Compound  Functional  Interface spacing [Å]
matlockite-type LaOCl(001) covered by Re(0001)  ML-r2SCAN+rVV10  2.4
Ga₂O₃(01−12) (corundum type) covered by Na(110)  ML-r2SCAN+rVV10  1.5
rhenium diboride-type ReB₂(11−20) covered by Al₃Sc(111)  ML-r2SCAN+rVV10  1.9
Pt3Sn(111) on Sr-ended SrSnO3(010) (orthorhombic perovskite structure)  ML-r2SCAN+rVV10  2.6
rock salt-type LiF(110) covered by Zn(0001)  ML-r2SCAN+rVV10  2.7
Ti-terminated aluminium diboride-type TiB₂(0001) covered by Ni(111)  ML-r2SCAN+rVV10  2.1
ilmenite-type MgTiO₃(0001) covered by RuAl(110)  ML-r2SCAN+rVV10  2.1
Re(0001) on SiO2(100) (rutile structure)  ML-r2SCAN+rVV10  2.4